Machine-learning estimates, not calculations

Compound  Theory  Remark  Work of separation [J/m²]
NdGa2(0001) [P6/mmm] on top of Cd2GeAs4(100) [Pnma]  surrogate r2SCAN+rVV10  this method failed a lab check: work of separation  2.14
YSi2(11-20) [P6/mmm] on top of SrSn(010) [Cmcm]  surrogate r2SCAN+rVV10  -  0.92
W(110) [Pm-3n] on top of Zr2Ni(101) [I4/mcm]  surrogate r2SCAN+rVV10  -  4.33
Pt2Si3(0001) [P63/mmc] on top of Si(110) [Fd-3m]  surrogate r2SCAN+rVV10  this method failed a lab check: work of separation  2.54
CuS(0001) [P63/mmc] on top of GaP(111)A [F-43m]  surrogate r2SCAN+rVV10  this method failed a lab check: work of separation  1.15
KZnF3(100) [Pm-3m] on top of CuPN2(101) [I-42d]  surrogate r2SCAN+rVV10  -  0.99
PdHg(111) [P4/mmm] on top of CoSi2(111) [Fm-3m]  surrogate r2SCAN+rVV10  -  2.56
Hf3Te2(001) [I4/mmm] on top of BaAg5(11-21) [P6/mmm]  surrogate r2SCAN+rVV10  -  0.78
Pd4S(110) [P-421c] on top of SrGeO3(11-1) [C2/c]  surrogate r2SCAN+rVV10  this method failed a lab check: work of separation  0.99
Fm-3m CsF(100) on P42/mnm GeO2(100)  surrogate r2SCAN+rVV10  -  0.29
NiO(100) [Fm-3m] on top of SrHBr(001) [P4/nmm]  surrogate r2SCAN+rVV10  -  0.44
K(110) [Im-3m] on top of MgSe(100) [Fm-3m]  surrogate r2SCAN+rVV10  this method failed a lab check: work of separation  0.53
Fm-3m SrO(100) on Pm-3m TlBr(110)  surrogate r2SCAN+rVV10  -  0.49
B13C2(0001) [R-3m] on top of Ti2O(01-11) [P-3m1]  surrogate r2SCAN+rVV10  -  3.79
Si2CN4(100) [Aea2] on top of BaMg2Sb2(0001) [P-3m1]  surrogate r2SCAN+rVV10  -  1.2
YbIn(111) [Pm-3m] on top of RbTmS2(10-14) [R-3m]  surrogate r2SCAN+rVV10  this method failed a lab check: work of separation  1.11
TiSe(10-10) [P63/mmc] on top of MgF2(100) [P42/mnm]  surrogate r2SCAN+rVV10  this method failed a lab check: work of separation  0.2
Ni(100) [Fm-3m] on top of BaCl2(100) [Pnma]  surrogate r2SCAN+rVV10  this method failed a lab check: work of separation  0.78
Li(110) [Im-3m] on top of PrCd(100) [Pm-3m]  surrogate r2SCAN+rVV10  -  1.37
C2/m TiO(20-1) on P-3m1 Ag2F(10-10)  surrogate r2SCAN+rVV10  -  2.52
Be(0001) on Y2Si2O7(111) (thortveitite structure)  surrogate r2SCAN+rVV10  this method failed a lab check: a work of adhesion's change between two substrates  0.87
P21/m NbSe3(10-1) on Im-3m Mo(110)  surrogate r2SCAN+rVV10  -  1.84
P-62m TaN(10-11) on P4/mmm FeNi(100)  surrogate r2SCAN+rVV10  -  3.34
Fm-3m YSb(100) on Pbcn FeAl3Si2(001)  surrogate r2SCAN+rVV10  -  1.65